# Machine-learning estimates for real and hypothetical materials (not calculations)

We ran ML-DD-r2SCANH with spin-orbit coupling on Ag2MoO4 (Fd-3m) and found that its DD-r2SCANH minimum direct gap minus fundamental gap is 0.02 eV.
We ran ML-DD-r2SCANH with spin-orbit coupling on GaAg3HgPtI10 (C2/c) and found that its DD-r2SCANH minimum direct gap minus fundamental gap is 0.04 eV.
We ran ML-DD-r2SCANH with spin-orbit coupling on BaGaAlSe4 (Ama2) and found that its DD-r2SCANH minimum direct gap minus fundamental gap is 0.13 eV.
We ran ML-DD-r2SCANH with spin-orbit coupling on Cs3Rb2Al5Se10 (P-1) and found that its DD-r2SCANH minimum direct gap minus fundamental gap is 0.01 eV.
When Ti2Mn2TeO10 (P21/c) is calculated with ML-DD-r2SCANH with spin-orbit coupling, the DD-r2SCANH minimum direct gap minus fundamental gap is 0.04 eV.
When ScNb21Te7I22Br29 (P-1) is calculated with ML-DD-r2SCANH with spin-orbit coupling, the DD-r2SCANH minimum direct gap minus fundamental gap is 0.01 eV.
When Ca3Mg3B2N6 (R-3) is calculated with ML-DD-r2SCANH, the DD-r2SCANH minimum direct gap minus fundamental gap is 0.15 eV.
We ran ML-DD-r2SCANH with spin-orbit coupling on La5BiTi4Se17 (Pnnm) and found that its DD-r2SCANH minimum direct gap minus fundamental gap is 0.03 eV.